compound, space group, system, theory, VBM depth below vacuum [eV]
monoclinic CuMg9O10 (1 1 1) surface, C2/m, from the bulk band edges, ML-HSE, 5.2
orthorhombic Ba2RaSb6O18 (1 5 0) surface, Cmcm, from the bulk band edges, ML-r²SCAN, 6.8
cubic ZrMnAs4S9 (1 0 0) surface, Fd-3m, from the bulk band edges, ML-HSE, 5.8
tetragonal CaHfO3 (1 0 0) surface, I4/mcm, from the bulk band edges, ML-HSE, 7.2
triclinic BaLa2O4 (1 0 0) surface, P-1, from the bulk band edges, ML-r²SCAN, 3.8
orthorhombic Sn15Os3O14 (1 2 1) surface, Pmmn, from the bulk band edges, ML-r²SCAN, 4.9
monoclinic FeN2F2 (2 0 -1) surface, C2/m, from the bulk band edges, ML-r²SCAN+rVV10, 5.6
K12Mn2Fe9Te9S8, Cmc21, "(010) surface, from the bulk band edges", ML-r²SCAN+rVV10, 2.9
Sr5Li3P6, I41md, "(110) surface, from the bulk band edges", ML-r²SCAN, 3.0
PtO(SeO4), P212121, "(011) surface, from the bulk band edges", ML-HSE, 9.2
orthorhombic SnB4S7 (1 0 0) surface, Pmn2_1, from the bulk band edges, ML-r²SCAN, 5.4
double perovskite Ca2InNbO6 (1 0 0) surface, -, from the bulk band edges, ML-r²SCAN+U, 7.0
orthorhombic SrTe (0 1 1) surface, Pnma, from the bulk band edges, ML-HSE, 4.6
trigonal ScF3 (10-10) surface, P-3c1, from the bulk band edges, ML-r²SCAN, 10.9
triclinic Sr3CaLa3TiO12 (1 0 0) surface, P-1, from the bulk band edges, ML-HSE, 5.8
triclinic ZrAs2O5 (1 1 0) surface, P-1, from the bulk band edges, ML-HSE, 6.8
hexagonal MgAl2C2 (10-10) surface, P6_3mc, from the bulk band edges, ML-HSE, 3.9
tetragonal SrNaTeF (1 0 0) surface, P4/nmm, from the bulk band edges, ML-r²SCAN, 4.2
monoclinic Bi2ZnSe4 (1 1 -1) surface, C2/m, from the bulk band edges, ML-HSE, 5.5
NaYbP2O7, P21/c, "(10-4) surface, from the bulk band edges", ML-r²SCAN, 7.0
monoclinic Na2Cu2ZrS4 (0 0 1) surface, C2/m, from the bulk band edges, ML-r²SCAN, 2.6
monoclinic Ru2As2O7 (0 0 1) surface, C2/m, from the bulk band edges, ML-HSE, 5.8
monoclinic ordered Hg0.5Zn0.5O (1 1 -1) surface, C2/m, from the bulk band edges, ML-r²SCAN, 5.7
orthorhombic EuFeO3 (1 0 1) surface, Pnma, from the bulk band edges, ML-r²SCAN+U, 5.2
triclinic C9H7NaO7 (0 1 0) surface, P-1, from the bulk band edges, ML-HSE, 6.5
BCrO4F, C2/m, "(31-1) surface, from the bulk band edges", ML-HSE, 9.9
La2O2Te, I4/mmm, "(103) surface, from the bulk band edges", ML-r²SCAN, 4.2
Li2CaUSe4, P2/m, "(201) surface, from the bulk band edges", ML-r²SCAN+rVV10, 4.6
monoclinic Fe2ZrO5 (1 0 1) surface, C2/c, from the bulk band edges, ML-r²SCAN+U, 6.9
triclinic Sb2Se6O21 (0 1 0) surface, P-1, from the bulk band edges, ML-r²SCAN+rVV10, 9.1
rhombohedral Bi2Te2Se (0001) surface, R-3m, from the bulk band edges, ML-r²SCAN+rVV10, 5.2
tetragonal HgBeS2 (1 1 2) surface, P-4m2, from the bulk band edges, ML-HSE, 6.3